# Surrogate-model predictions for possibly hypothetical materials

Task: estimate the ML-DFT-r2SCAN result for Ta9Se5 (P4/nmm).
Answer: cohesive energy 6.63 eV atom⁻¹

Q: What does ML-DFT-r2SCAN give for KNaUSiO6 (P4_2/m)?
A: The cohesive energy is 5.82 eV atom⁻¹.